Estimated by a model fitted to DFT

With ML-predicted r²SCAN+rVV10, we obtain for I4/mmm NbGa3(101) on Pnma MoO3(100) (remark: this method failed a lab check: work of separation) an ideal work of separation (W_sep) of 1.5 J m-2.

With ML-predicted r²SCAN+rVV10, we obtain for I4/mcm Co2B(110) on P21/c XeF3(10-1) (remark: this method failed a lab check: work of separation) an ideal work of separation (W_sep) of 3.6 J m-2.

Calculations on I4̄2m Cu₂CdGeTe₄(001) on top of Fm3̄m CaSe(100) with ML-predicted r²SCAN+rVV10 yield an ideal work of separation (W_sep) of 0.6 J m-2.

With ML-predicted r²SCAN+rVV10, we obtain for P6₄22 TaSi₂(101̄0) on top of Cmcm NiB(111) an ideal work of separation (W_sep) of 3.5 J m-2.

With ML-predicted r²SCAN+rVV10, we obtain for Cmce Ga(001) on top of I4₁/amd Mo₂N(100) an ideal work of separation (W_sep) of 2.5 J m-2.

With ML-predicted r²SCAN+rVV10, we obtain for Cmcm CrB(021) on Pm-3m ThRh3(111) an ideal work of separation (W_sep) of 5.3 J m-2.

Calculations on P6₃/mmc PtSn(101̄0) on top of P3̄m1 CaZn₂As₂(0001) with ML-predicted r²SCAN+rVV10 (remark: this method failed a lab check: work of separation) yield an ideal work of separation (W_sep) of 1 J m-2.

Calculations on HfO₂(001) (tetragonal zirconia type) with a Ca(111) overlayer with ML-predicted r²SCAN+rVV10 (remark: this method failed a lab check: a work of adhesion's change between two substrates) yield a separation work of 1.5 J m-2.

With ML-predicted r²SCAN+rVV10, we obtain for P4/nmm PrOI(001) on top of P3̄m1 La₂O₂S(0001) an ideal work of separation (W_sep) of 0.2 J m-2.

With ML-predicted r²SCAN+rVV10, we obtain for Cmcm FeAl₆(100) on top of Pa3̄ RuTe₂(110) (remark: this method failed a lab check: work of separation) an ideal work of separation (W_sep) of 1.9 J m-2.

Calculations on R3̄m Ti₅Al₂C₃(0001) on top of P4₂/mnm GeO₂(101) with ML-predicted r²SCAN+rVV10 (remark: this method failed a lab check: work of separation) yield an ideal work of separation (W_sep) of 5.6 J m-2.

Calculations on Rh(001) on LaAlO3(11−20) (rhombohedral perovskite structure) with ML-predicted r²SCAN+rVV10 (remark: this method failed a lab check: a work of adhesion's change between two substrates) yield a separation work of 1.7 J m-2.